Estimates for ideal, clean interfaces

estimated r²SCAN+rVV10 gives Pmn21 Cu2ZnSiS4(010) on Pmn21 Cu2CdSiS4(010) a work of separation of 0.81 J/m².
estimated r²SCAN+rVV10 gives a CuAu(101) coating on B-terminated HfB2(0001) (aluminium diboride structure) (remark: this method has passed no lab check, and failed one on pairs that react) a work of separation of 3.27 J/m².